Rough figures, taken from calculations and perturbed at random.

At the approximate r2SCAN meta-GGA level, the ΔEm for 3D migration for vacancy-mediated Mn diffusion on the Ti sublattice in rock-salt titanium(IV) carbide (Fm3̄m, No. 225) (remark: The search reached its limit of time before it had tried every likely hop, so a lower path is likelier than usual; The C atoms round a vacancy of Ti can bond to each other in many ways, of which a search meets only some) is 6.58 eV.
Note that the approximate r2SCAN meta-GGA ΔEm for 3D migration for Sb interstitial migration in bixbyite yttrium sesquioxide (Ia3̄, No. 206, charge state +5) (remark: r2SCAN's barrier changed by -0.42 eV from the smaller supercell to the larger, so it may not be converged in the cell's size; In r2SCAN a form with the displaced host atom further from the guest, or the host further rearranged, lies up to 0.3 eV below the lowest compact form) is 1.56 eV.
For vacancy-mediated C diffusion on the O sublattice in zircon-type ZrSiO₄ (I4₁/amd, No. 141, charge state 0) (remark: In r2SCAN a form with the empty site further from the guest, or the host further rearranged, lies up to 0.8 eV below the lowest compact form), the energy barrier for migration along [1 0 0] at the approximate HSE06 hybrid DFT level of theory is about 2.01 eV.
For Ge interstitial migration in wurtzite zinc monoxide (P6₃mc, No. 186, charge state +2) (remark: In r2SCAN a form with the displaced host atom further from the guest, or the host further rearranged, lies up to 0.3 eV below the lowest compact form), the approximate r2SCAN meta-GGA ΔEm for migration in the (0 0 1) plane is 0.5 eV.
Applied to Cu interstitial migration in ordered ferroelectric Hf₀.₅Zr₀.₅O₂ (Pc, No. 7, charge state +2, unpaired electrons: 1), approximate HSE06 hybrid DFT gives the energy barrier for migration along [1 0 0] as 2.3 eV.
The short answer is that the approximate r2SCAN meta-GGA ΔEm for 3D migration for He interstitial migration in hcp titanium (P6₃/mmc, No. 194) is about 0.63 eV.
The predicted migration barrier at least along [1 1 1] for vacancy-mediated C diffusion on the O sublattice in bixbyite diindium trioxide (Ia3̄, No. 206, charge state 0) (remark: r2SCAN's barrier changed by -0.36 eV from the smaller supercell to the larger, so it may not be converged in the cell's size), using approximate HSE06 hybrid DFT, is about 1.9 eV.
Question: For Zr interstitial migration in rhombohedral yttrium oxide fluoride (R3̄m, No. 166, charge state +2, unpaired electrons: 2) (remark: In r2SCAN the search met a form with two or more host atoms on other elements' sites, 4.4 eV under the path's top; If the spin changes on the way, to 0 unpaired electrons, the barrier in r2SCAN could be as low as 4.44 eV; If the spin changes on the way, to 0 unpaired electrons, the barrier in HSE06 could be as low as 4.43 eV), what is the ΔEm for migration in the (0 0 1) plane in approximate HSE06 hybrid DFT? Answer: about 4.53 eV.
In this work, the ΔEm for 3D migration for Fe migration by the interstitial mechanism in In2O3 (Ia-3, bixbyite, charge +2, unpaired electrons: 4) at the approximate r2SCAN meta-GGA level is about 0.6 eV.
The approximate HSE06 hybrid DFT functional places the ΔEm for 3D migration for Br interstitial migration in rhombohedral lanthanum aluminium oxide (R3̄c, No. 167, charge state -1) at about 1.1 eV.
